These calculated values have been blurred a little, so none is exact

At the approximate HSE level, the carbon-carbon pair (C_O–C_O) in ferroelectric orthorhombic HfO2 (remark: a level of C_O–C_O may be missing) shows a transition level above valence band (-2/-4) of 4.89 eV.